Estimates from a network trained on simulations for materials that may not exist (not first-principles results):

Task: estimate the ML-r²SCAN+rVV10 result for La2WO6 (P321).
Answer: shear modulus 45.7 GPa

Task: estimate the ML-r²SCAN result for SnNi4CaP2 (P4/mmm, no. 123).
Answer: bulk modulus 121 GPa